Surrogate-model predictions

With ML-estimated r2SCAN+rVV10, we obtain for a hexagonal ruthenium(10-10)/MAX-phase Ti2GaN(10-10) stack a work of separation of 3.05 J/m².